{"compound": "AgCuMgSiSe4", "space_group": "I-4", "method": "ML-DFT-r2SCAN", "ZPE [meV/atom]": 31.9}
{"compound": "Gd9Ga5Fe3S24", "space_group": "P1", "method": "ML-DFT-r2SCAN", "ZPE [meV/atom]": 36.3}
{"compound": "Ti2Al", "space_group": "P63/mmc", "method": "ML-DFT-r2SCAN", "ZPE [meV/atom]": 43.1}
{"compound": "Sc3Rh2N", "space_group": "P4_132", "method": "ML-DFT-r2SCAN", "ZPE [meV/atom]": 42.9}
{"compound": "Eu3AuCNCl2", "space_group": "Pnma", "method": "ML-DFT-r2SCAN", "ZPE [meV/atom]": 37.9}
{"compound": "Sc4TeS5", "space_group": "C2/m", "method": "ML-DFT-r2SCAN", "ZPE [meV/atom]": 38.1}
{"compound": "AgB5Se4Te4", "space_group": "P-42m", "method": "ML-DFT-r2SCAN", "ZPE [meV/atom]": 52.1}
{"compound": "Cs3Sr2Si2Bi2Pb2Au3", "space_group": "P-1", "method": "ML-DFT-r2SCAN", "ZPE [meV/atom]": 18.0}